Surrogate-model predictions

4H-SiC (space group P63mc), Pd on Si's site next to interstitial C by surrogate hybrid DFT (HSE06) → binding energy Eb ((Pd_Si-C_i)^{2+} from Pd_Si^{0} + C_i^{2+}, energy released on pairing) 1.55 eV
monoclinic HfO2 (space group P21/c), cadmium–beryllium defect pair (Cd_Hf–Be_i) by ML-estimated hybrid DFT (HSE06) → binding energy Eb ((Cd_Hf-Be_i)^{2-} from Cd_Hf^{2-} + Be_i^{0}, energy released on pairing) 0.5 eV